Estimated by a model fitted to DFT

Formula, Functional, Remark, Work of separation per unit area [J/m^2]
Fd-3m PrMg2(111) on Pnma BaCO3(100), ML-r2SCAN+rVV10, this method failed a lab check: work of separation, 0.85